ML-r2SCAN predicts that a neutral vacancy on the Te sublattice in V3Te4 (P6_3/m, #176) (Te-rich growth conditions) has a formation energy of 2.6 eV.
ML-r2SCAN gives a neutral vacancy on the Eu sublattice in FeEuSi (Pnma, #62) (Eu-rich growth conditions) a formation energy of 2.4 eV.
ML-r²SCAN+U gives a neutral vacancy on the O sublattice in Ni17O32P6 (P2/m, #10) (O-rich growth conditions) a formation energy of 4.5 eV.
ML-r2SCAN predicts that a neutral vacancy on the O sublattice in BaNiO2 (Pmna, #53) (O-rich growth conditions) has a formation energy of 3.9 eV.
ML-PBEsol gives a neutral vacancy on the N sublattice in TaMgCaN3 (P2_1/m, #11) (N-rich growth conditions) a formation energy of 3.1 eV.
ML-r2SCAN gives a neutral vacancy on the Fe sublattice in NiFeZrHf (Pm-3m, #221) (Fe-rich growth conditions) a formation energy of 1.0 eV.
ML-r2SCAN predicts that a neutral vacancy on the Ge sublattice in Au4YGe2 (Cmmm, #65) (Ge-rich growth conditions) has a formation energy of 0.7 eV.
ML-r2SCAN gives a neutral vacancy on the O sublattice in Li3NaB6Sb2O14 (R-3, #148) (O-rich growth conditions) a formation energy of 5.4 eV.
ML-r2SCAN predicts that a neutral Cr vacancy in CoCr (Pm-3m) (Cr-rich) has a formation energy of 2.0 eV.
ML-r2SCAN gives a neutral vacancy on the B sublattice in GaV2Ti2B3 (P6_3/mmc, #194) (B-rich growth conditions) a formation energy of 3.1 eV.
ML-r2SCAN predicts that a neutral vacancy on the N sublattice in Sn3Sr9N2 (P-3m1, #164) (N-rich growth conditions) has a formation energy of 2.2 eV.
ML-r2SCAN gives a neutral vacancy on the Se sublattice in Mg11P4Se5 (I-4m2, #119) (Se-rich growth conditions) a formation energy of 4.6 eV.